Estimates for ideal, clean interfaces

{"compound": "monoclinic Co2Al9 (001) on a C15 NdMg2 (100) substrate", "method": "ML-r²SCAN+rVV10", "work of separation [J/m²]": 2.68}
{"compound": "Im-3m Ta(110) on Cmcm TiSi2(010)", "method": "ML-r²SCAN+rVV10", "work of separation [J/m²]": 4.71}